{"formula": "orthorhombic Y₃Zr₉TaMn₃Nb₈P₁₆ (0 1 1) surface", "sg": "Amm2, orthorhombic", "xc": "an ML model of the study of adsorption in HSE06+D4 (starting from r2SCAN's structures)", "energy of adsorption of CO from the D4-corrected HSE06 hybrid functional [eV]": -2.79}
{"formula": "AgSbTe3", "sg": "P4", "case": "(212) surface", "xc": "an ML model of the study of adsorption in HSE06+D4 (starting from r2SCAN+rVV10's structures)", "energy of adsorption of CO from the D4-corrected HSE06 hybrid functional [eV]": -0.29}
{"formula": "tetragonal InGa₁₁Al₄P₁₆", "sg": "I-42m, tetragonal", "case": "Va(P)", "xc": "ML-r2SCAN+rVV10 with HSE06 band edges", "remark": "further charges may be stable", "E(0/-1) - E_VBM [eV]": 1.39}
{"formula": "CuZn(110)/rock salt-type MgO(110) stack", "xc": "ML-r2SCAN+rVV10", "remark": "this method failed a lab check", "work of separation W_sep [J/m^2]": 1.73}
{"formula": "tetragonal TaMoN(001)/orthorhombic Te₂SO₇(110) Schottky contact", "xc": "ML-r2SCAN+rVV10 with HSE06 band edges", "remark": "this method failed a lab check", "electron injection barrier [eV]": 1.93}
{"formula": "monoclinic Li₆Gd(BO₃)₃", "sg": "P2₁/c, monoclinic", "case": "Va(O)", "xc": "ML-r2SCAN with HSE06 band edges", "remark": "further charges may be stable", "E(+1/0) - E_VBM [eV]": 3.44}
{"formula": "triclinic K₂TaSe₃", "sg": "P-1, triclinic", "xc": "ML-r2SCAN+rVV10", "electron effective mass [m0]": 2.35}
{"formula": "monoclinic BaTaF₇", "sg": "P2₁/m, monoclinic", "case": "fluorine vacancy (Va(F)) diffusion, ion charge: -1, path: the easiest", "xc": "ML-r2SCAN on a learned potential's paths", "barrier height for migration [eV]": 0.28}
{"formula": "monoclinic Hf₂RhIrP₂", "sg": "Pm, monoclinic", "case": "Hᵢ", "xc": "ML-DFT-HSE06", "remark": "further charges may be stable", "E(+1/0) - E_VBM [eV]": 0.72}
{"formula": "orthorhombic ZnNiSnO₄", "sg": "Imma, orthorhombic", "xc": "ML-r2SCAN+U and PBEsol+U", "ion-clamped dielectric constant": 4.46}
{"formula": "hexagonal InN(10-10) grown on rhombohedral LiPb(01-12)", "xc": "ML-r2SCAN+rVV10", "remark": "this method failed a lab check", "work of separation W_sep [J/m^2]": 1.61}
{"formula": "tetragonal Zr₂Mo₄PSe₈", "sg": "I4/mmm, tetragonal", "xc": "ML-r2SCAN+rVV10", "bulk modulus B0 [GPa]": 78}
{"formula": "monoclinic Pb₇Sn₈NbTe₁₆", "sg": "Cm, monoclinic", "xc": "ML-r2SCAN+rVV10", "enthalpy of formation [eV per atom]": -0.31}
{"formula": "Ga(010)/MoSi₂N₄ monolayer contact", "xc": "ML-r2SCAN+rVV10", "ideal work of separation (unrelaxed) [J/m^2]": 0.25}
{"formula": "junction between In₀.₂₅Al₀.₁₂₅Ga₀.₆₂₅As and AlₓGa₁₋ₓAs (x = 0.1875) grown on GaAs(001)", "xc": "ML-HSE06 with spin–orbit coupling", "remark": "this method failed a lab check", "CBO (Al₀.₁₈₇₅Ga₀.₈₁₂₅As − In₀.₂₅Al₀.₁₂₅Ga₀.₆₂₅As) [eV]": 0.23}
{"formula": "tetragonal LiPd₁₄Pt (1 1 2) surface", "sg": "P4/mmm, tetragonal", "xc": "an ML model of the study of adsorption in HSE06 (starting from r2SCAN's structures)", "HSE06-calculated sulfur adsorption energy ΔE_S [eV]": -1.88}
{"formula": "cubic ZnCo₂O₄", "sg": "Fd-3m, cubic", "xc": "ML-r2SCAN, quasi-harmonic to first order", "mean linear thermal expansion coefficient at 300 K from r2SCAN [×10⁻⁶ K⁻¹]": 5.1}
{"formula": "Pt with Ti in solid solution (750 K)", "xc": "ML-DFT-r2SCAN", "Gibbs free energy of grain boundary segregation [eV]": 0.03}
{"formula": "tetragonal IrCoCu₂Be₄ (1 0 0) surface", "sg": "I4/mmm, tetragonal", "xc": "ML-DFT-r2SCAN", "surface energy γ [J/m^2]": 2.38}
{"formula": "monoclinic Th₂Al₃Ga₂Ru₂", "sg": "P2/m, monoclinic", "xc": "ML-DFT-r2SCAN", "elastic shear modulus [GPa]": 61}
{"formula": "monoclinic Hg₂Cd₂MgSe₅", "sg": "C2, monoclinic", "xc": "ML-DFT-HSE06", "predicted VBM–CBM gap [eV]": 1.19}
{"formula": "orthorhombic NaAgAs₂ (0 1 0) surface", "sg": "Pna2₁, orthorhombic", "xc": "ML-r2SCAN+rVV10", "surface energy γ [J/m^2]": 0.50}
{"formula": "MgAl2S4", "sg": "I-4", "xc": "ML-DFT-r2SCAN", "ε∞ (r2SCAN)": 4.19}
{"formula": "amorphous Te₀.₄₆As₀.₄Se₀.₁₄", "xc": "ML-DFT-HSE06", "remark": "a learned potential made the glass", "predicted Eg excluding tail states [eV]": 1.47}